{"compound": "Cs2Mn(SO4)2", "space_group": "P21/c", "method": "ML-r2SCAN+U", "estimated E_gap [eV]": 4.87}
{"compound": "CrMgB14", "space_group": "Imma", "method": "ML-r2SCAN+rVV10", "estimated E_gap [eV]": 0.04}
{"compound": "Mo4Ba7O19", "space_group": "C2/m", "method": "ML-r2SCAN+rVV10", "estimated E_gap [eV]": 2.57}
{"compound": "BaSr2FeO5", "space_group": "Immm", "method": "ML-r2SCAN+U", "estimated E_gap [eV]": 0.00}
{"compound": "Mg2Ni13Ge4Pt5", "space_group": "P4/mmm", "method": "ML-DFT-r2SCAN", "estimated E_gap [eV]": 0.00}
{"compound": "LaSrB12", "space_group": "Pmm2", "method": "ML-DFT-r2SCAN", "estimated E_gap [eV]": 0.00}
{"compound": "W7RhMoCo2", "space_group": "Pmm2", "method": "ML-DFT-r2SCAN", "estimated E_gap [eV]": 0.00}
{"compound": "Y4LuCl4", "space_group": "C2/c", "method": "ML-r2SCAN+rVV10", "estimated E_gap [eV]": 0.00}
{"compound": "Cu2HgSnTeSe3", "space_group": "Cm", "method": "ML-TASK", "estimated E_gap [eV]": 0.08}
{"compound": "SnZnCdTe4", "space_group": "I-4", "method": "ML-DFT-r2SCAN", "estimated E_gap [eV]": 1.02}
{"compound": "CrLi2O4", "space_group": "R-3", "method": "ML-r2SCAN+rVV10", "estimated E_gap [eV]": 3.15}
{"compound": "Pb2TiHfSrO7", "space_group": "P31m", "method": "ML-DFT-r2SCAN", "estimated E_gap [eV]": 3.08}
{"compound": "Mo5Ru2Sc4", "space_group": "P2/m", "method": "ML-DFT-r2SCAN", "estimated E_gap [eV]": 0.00}
{"compound": "ordered Ba0.5Ca0.5La2Cu2O6", "space_group": "Imma", "method": "ML-DFT-r2SCAN", "estimated E_gap [eV]": 0.50}
{"compound": "PtNi2Zr", "space_group": "I4/mmm", "method": "ML-DFT-r2SCAN", "estimated E_gap [eV]": 0.00}
{"compound": "Na3H5S4O16", "space_group": "P1", "method": "ML-DFT-r2SCAN", "estimated E_gap [eV]": 6.48}